Output of a DFT surrogate for possibly hypothetical materials (not simulated directly)

ML-r2SCAN+rVV10 run on monoclinic Tl₄Ba₂P₂S₁₁ (space group P2₁/m) finished: ZPVE = 35.3 meV/atom
ML-r2SCAN+rVV10 run on triclinic GaIn₄AlLaAs₆ (space group P-1) finished: ZPVE = 26.6 meV/atom
ML-r2SCAN+U run on monoclinic VSr₂BaF₈ (space group P2/m) finished: ZPVE = 41.1 meV/atom
ML-r2SCAN+rVV10 run on monoclinic HfInPSe₆ (space group C2/m) finished: ZPVE = 29.2 meV/atom
ML-r2SCAN+rVV10 run on tetragonal BiCa₂Ba₂SbO (space group I4mm) finished: ZPVE = 25.3 meV/atom
ML-r2SCAN run on orthorhombic Si₂AgSnMo₂S₃ (space group Pmm2) finished: ZPVE = 44.1 meV/atom
ML-r2SCAN+rVV10 run on monoclinic SnInZnAs₃ (space group Cm) finished: ZPVE = 28.5 meV/atom
ML-r2SCAN+U+rVV10 run on ZnFeOF3 (space group P21/m) finished: ZPVE = 54.8 meV/atom
ML-r2SCAN+rVV10 run on tetragonal BiSr₄AsS (space group I4mm) finished: ZPVE = 21.7 meV/atom
ML-r2SCAN run on ZrTaCoCu (space group Pmma) finished: ZPVE = 28.4 meV/atom
ML-r2SCAN+U run on Ba3Mg2NiRu2O13 (space group P-1) finished: ZPVE = 61.8 meV/atom
ML-r2SCAN+rVV10 run on orthorhombic sodium tetrachloroberyllate (space group Pnma) finished: ZPVE = 39.3 meV/atom
ML-r2SCAN+rVV10 run on orthorhombic CdTbCsTe₃ (space group Cmcm) finished: ZPVE = 16.4 meV/atom
ML-r2SCAN+U run on orthorhombic GaNiF₅ (space group Pnna) finished: ZPVE = 56.8 meV/atom
ML-r2SCAN run on Mg2Ta2O7 (space group Fd-3m) finished: ZPVE = 66.2 meV/atom
ML-r2SCAN run on monoclinic gadolinium orthotantalate (space group P2/c) finished: ZPVE = 66.1 meV/atom